Machine-learning estimates, not calculations

| Compound | Space group | Case | Method | Remark | Result |
|---|---|---|---|---|---|
| rutile TiO2 | - | complex of a Sr_Ti substitution and a titanium vacancy | estimated HSE06 | - | binding energy associated with Sr_Ti(-2) + v_Ti(-4) → Sr_Ti–v_Ti(-6) -0.14 eV |
| bixbyite In2O3 | - | C_O-La_In complex | ML-predicted HSE06 | shallow levels aren't counted | location of ε(+6/+4) above the valence band edge 1.45 eV |
| monoclinic HfO2 | - | complex of a vacant O site and interstitial N | ML-estimated HSE06 | - | fixed-charge binding energy for v_O(+2) + N_i(+2) → v_O–N_i(+4) -0.22 eV |
| bixbyite Sc$_2$O$_3$ | - | vanadium interstitial complexed with C at the O position | ML-estimated hybrid DFT (HSE06) | - | binding energy of the complex for C$_{\mathrm{O}}^{4+}$ + vanadium$_{\mathrm{i}}^{2+}$ → (C$_{\mathrm{O}}$–vanadium$_{\mathrm{i}}$)$^{6+}$ (positive means attraction) -1.28 eV |
| 4H-SiC | P63mc | Pd on the C sublattice with interstitial O as its nearest neighbour | ML-predicted HSE06 | shallow levels aren't counted | ε(-2/-3) referenced to the valence band edge 3.1 eV |
| silicon | - | interstitial Y atoms carrying total charge +1 | estimated HSE06 | - | migration barrier 1.6 eV |
| crystalline InGaZnO4, with Ga and Zn ordered in rows | - | interstitially diffusing Sc in the +3 charge state | estimated HSE06 | - | kinetic barrier to long-range diffusion 1.33 eV |
| AlAs | F-43m | Ta interstitial [+5], zinc-blende | ML-predicted r2SCAN | - | long-range migration barrier 2.6 eV |